A fitted model's guesses for possibly hypothetical materials

ML-DFT (r2SCAN) predicts that non-crystalline Si–Al–Sr–Ti–O–N (19.1 at.% Si, 14.7 at.% Al, 3.2 at.% Sr, 2.8 at.% Ti, 42.1 at.% O and 18 at.% N) (remark: a learned potential made the glass) has an estimated band gap (tail states included) of 2.43 eV.